Estimates for ideal, clean interfaces

Compound; Method; Remark; Result
film of rhombohedral CuInO₂(11-20) on cubic BeS(110); ML-estimated r2SCAN+rVV10; -; interface separation energy 1.43 J/m^2
C2/c Nb2O5(100) on Pnma GeS(100); ML-estimated r2SCAN+rVV10; -; interface separation energy 0.37 J/m^2
Pm-3m YMg(100) on I4/mmm TiH2(101); ML-estimated r2SCAN+rVV10; -; interface separation energy 2 J/m^2
Fm-3m Rb2Se(111) on Fm-3m Li2O(111); ML-estimated r2SCAN+rVV10; -; interface separation energy 0.22 J/m^2
film of tetragonal TmOI(001) on cubic BP(110); ML-estimated r2SCAN+rVV10; -; interface separation energy 0.2 J/m^2
Fddd TiSi2(010) on Fm-3m Ir(100); ML-estimated r2SCAN+rVV10; -; interface separation energy 5.25 J/m^2
Pb(111) in contact with Mo-ended Mo₃Si(001); ML-estimated r2SCAN+rVV10; this method has passed no lab check, and failed one on pairs that react; work of interfacial separation per unit area 2.13 J/m^2
film of trigonal MgI₂(0001) on SnSe(010) (Cmcm); ML-estimated r2SCAN+rVV10; -; interface separation energy 0.22 J/m^2